Machine-learning estimates for real and hypothetical materials (not simulated directly)

We ran ML-r2SCAN+rVV10 on P63mc CdBr2(0001) [4H polytype] on R-3m YOF(0001), fit 3 (remark: this method failed a lab check) and found that its work of separation is 0.2 J/m^2.
We ran ML-r2SCAN+rVV10 on a film of Zn₂SnO₄(001) [spinel (100)] on cubic SrZrO₃(100) (remark: this method failed a lab check) and found that its work of separation is 2.2 J/m^2.
When a film of HoTl(110) on BaNb₇O₉(001) is calculated with ML-r2SCAN+rVV10 (remark: this method failed a lab check), the work of separation is 1.8 J/m^2.
We ran ML-r2SCAN+rVV10 on a film of NbSe₂(0001) on FeAs₂(101) (remark: this method failed a lab check) and found that its work of separation is 1.0 J/m^2.
We ran ML-r2SCAN+rVV10 on a film of TiS₂(0001) on hexagonal BN(0001) (remark: this method failed a lab check) and found that its work of separation is 0.3 J/m^2.
We ran ML-r2SCAN+rVV10 on a film of RbLaS₂(0001) on Nb₃Ge(100) (remark: this method failed a lab check) and found that its work of separation is 0.5 J/m^2.
When a film of RuAl₂(111) on YOF(0001) is calculated with ML-r2SCAN+rVV10 (remark: this method failed a lab check), the work of separation is 0.5 J/m^2.
When a film of CaSe(100) on Ca₃PN(110) is calculated with ML-r2SCAN+rVV10 (remark: this method failed a lab check), the work of separation is 0.6 J/m^2.
When a film of Au(111) on SiC₂N₄(100) is calculated with ML-r2SCAN+rVV10 (remark: this method failed a lab check), the work of separation is 0.9 J/m^2.
When a film of HfGe₂(010) on GaAs(110) is calculated with ML-r2SCAN+rVV10 (remark: this method failed a lab check), the work of separation is 1.7 J/m^2.
We ran ML-r2SCAN+rVV10 on a film of Cu₂SnTe₃(010) on Rb₂PbCl₆(110) (remark: this method failed a lab check) and found that its work of separation is 0.4 J/m^2.
We ran ML-r2SCAN+rVV10 on a film of YGe(001) on ZnSnSb₂(110) (remark: this method failed a lab check) and found that its work of separation is 1.3 J/m^2.
When Pm-3m YAg(100) on P63/mmc WSe2(0001) is calculated with ML-r2SCAN+rVV10 (remark: this method failed a lab check), the work of separation is 1.3 J/m^2.
When a film of Pd(111) on Ti₂C(100) is calculated with ML-r2SCAN+rVV10 (remark: this method failed a lab check), the work of separation is 4.1 J/m^2.
We ran ML-r2SCAN+rVV10 on P-3m1 Sb2Te(0001) on F-43m CdSe(110) (remark: this method failed a lab check) and found that its work of separation is 0.3 J/m^2.
We ran ML-r2SCAN+rVV10 on a film of PtSi(011) on Ga₂AsP(001) [zincblende (100)] (remark: this method failed a lab check) and found that its work of separation is 1.6 J/m^2.
When a film of CaI₂(0001) on FeP₂(101) is calculated with ML-r2SCAN+rVV10 (remark: this method failed a lab check), the work of separation is 0.3 J/m^2.
When a film of YGa₂(0001) on PdSb₂(110) is calculated with ML-r2SCAN+rVV10 (remark: this method failed a lab check), the work of separation is 2.6 J/m^2.
When a film of Nd₂O₂Se(011̄1) on CuInS₂(101) is calculated with ML-r2SCAN+rVV10 (remark: this method failed a lab check), the work of separation is 0.6 J/m^2.
When a film of InGaN₂(100) [wurtzite (11-20)] on RbHoSe₂(101̄4) is calculated with ML-r2SCAN+rVV10 (remark: this method failed a lab check), the work of separation is 1.1 J/m^2.
We ran ML-r2SCAN+rVV10 on P4/mmm TiAl(110) on P21212 As2SO6(001) (remark: this method failed a lab check) and found that its work of separation is 2.0 J/m^2.
We ran ML-r2SCAN+rVV10 on a film of Ti₂AlC(0001) on PdGa(110) (remark: this method failed a lab check) and found that its work of separation is 4.0 J/m^2.
We ran ML-r2SCAN+rVV10 on a film of InAs(110) on InI(001) (remark: this method failed a lab check) and found that its work of separation is 0.5 J/m^2.
We ran ML-r2SCAN+rVV10 on a film of Mo(100) on YCuS₂(100), coincidence cell 2 (remark: this method failed a lab check) and found that its work of separation is 2.1 J/m^2.
When a film of MgAl₂O₄(111) on Bi₂Te₂Se(0001) is calculated with ML-r2SCAN+rVV10 (remark: this method failed a lab check), the work of separation is 0.9 J/m^2.
When a film of Ca₃BN₃(110) on Si(111), coincidence cell 3 is calculated with ML-r2SCAN+rVV10 (remark: this method failed a lab check), the work of separation is 1.8 J/m^2.
We ran ML-r2SCAN+rVV10 on a film of Cu₆Sn₅(110) on Nb₄N₅(001) (remark: this method failed a lab check) and found that its work of separation is 1.5 J/m^2.
When Pm-3m TmTl(100) on R-3c GaF3(01-12) is calculated with ML-r2SCAN+rVV10 (remark: this method failed a lab check), the work of separation is 3.7 J/m^2.
When P21/c La2SiO5(010) on P3121 B2O3(01-11) is calculated with ML-r2SCAN+rVV10 (remark: this method failed a lab check), the work of separation is 0.9 J/m^2.
We ran ML-r2SCAN+rVV10 on a film of hexagonal C(0001) on In(110) (remark: this method failed a lab check) and found that its work of separation is 0.3 J/m^2.
We ran ML-r2SCAN+rVV10 on a film of BiTaO₄(100) on Ti₅Si₄(100) (remark: this method failed a lab check) and found that its work of separation is 3.1 J/m^2.
When a film of KErS₂(0001) on PdCoO₂(0001) is calculated with ML-r2SCAN+rVV10 (remark: this method failed a lab check), the work of separation is 0.8 J/m^2.